Surrogate-model predictions

Hf0.5Zr0.5O2 in hafnia's polar orthorhombic form, with Hf and Zr in alternate (001) planes, La on the Zr sublattice immediately neighbouring interstitial Cu by ML-estimated HSE06 -> fixed-charge binding energy for La_Zr(0) + Cu_i(+2) → La_Zr–Cu_i(+2) 0.49 eV